Estimates, from a fitted model

# ML-estimated highest Γ-point phonon frequency [cm-1]
PO₂ (space group Fm3̄m) = 1286
Sb4Se3 = 199
ZnS₀.₀₇Se₀.₉₃ (space group F4̄3m) = 271
IrGeSe (space group P2₁3) = 308
As₄BiHO₁₂ = 1353
Pb₂Bi₂BaO₈ = 629
Li₁.₇₁Mn₃Ni₁.₂₉O₈ = 661
BeNd₃Na₂H₉O₁₁ = 3137
Ba4Pr2BeBi2S11 = 457
B₄Cr₃S₁₂Sm = 859
PtAgCl₅ = 355
AlHO5S = 2449
CoNbTe₄ (space group Pmn2₁) = 264
LiBr₀.₈₆Cl₀.₁₄ = 207
TlAs = 175
Ag₃SbO₃ = 611